Read every value below as a machine-learned estimate of what the stated method would give, not as a calculation or measurement. Some random noise has been added.

Evaluating the dopant segregation energy (best interface site relative to the semiconductor interior, negative if the interface is preferred) for the Zr_i defect at the junction of Yb3Ge5 and SiGe(001) (remark: an idealized interface) with ML-predicted r2SCAN gives -1.68 eV.
This section concerns substitutional Si placed at the amorphous Lu2O3-on-Ge(001) interface (remark: an idealized interface; a learned potential made the glass), whose dopant segregation energy (positive if the dopant prefers the semiconductor interior to every interface site) in ML-predicted r2SCAN is -1.8 eV.
For an interstitial Zr atom in the interfacial region of amorphous Al0.6Hf0.4O1.7/SiGe(001) (remark: an idealized interface; a learned potential made the glass), the dopant segregation energy (best interface site relative to the semiconductor interior, negative if the interface is preferred) expected from ML-predicted r2SCAN is -4.1 eV.
Note that the ML-predicted r2SCAN interfacial segregation energy for Na at an interstitial site sitting between the WP2 film and the Si(111) surface (remark: an idealized interface) is -1.80 eV.
The ML-predicted r2SCAN value of the bulk-to-interface transfer energy (dopant energy at the best interface site minus that in the semiconductor) for a substitutional In atom at the interface that Si(001) forms with W (bcc) (remark: an idealized interface) is -1.0 eV.
The short answer is that the ML-predicted r2SCAN best-site segregation energy (interface minus semiconductor interior) for the C_i defect at the buried interface of Os-covered Si(001) (remark: an idealized interface) is -3.0 eV.
Density functional theory with ML-predicted r2SCAN puts the bulk-to-interface segregation energy for substitutional Ga on the Si site at the interface that Si(110) forms with LaSn3 (remark: an idealized interface) at about -0.9 eV.
System: Mg substituting for Si at the interface that SiGe(001) forms with amorphous Ti0.6Zn0.4O1.6 (remark: an idealized interface; a learned potential made the glass); functional: ML-predicted r2SCAN; segregation energy (best interface site versus semiconductor bulk, negative values favour pile-up): -1.02 eV.
Within ML-predicted r2SCAN, the interfacial segregation energy for the Rh2Si/Si(110) heterointerface hosting an extra Sc atom between lattice sites (remark: an idealized interface) comes to about -3.3 eV.
The ML-predicted r2SCAN segregation energy (final minus initial energy as the dopant leaves the semiconductor interior for the best interface site) for an interstitial Ag atom where RhGe meets Si(001) (remark: an idealized interface) is about -2.1 eV.
The table lists the ML-predicted r2SCAN interface segregation energy for P substituting for Ge at the buried interface of Sc-covered Ge(001) (remark: an idealized interface) as about -1.5 eV.
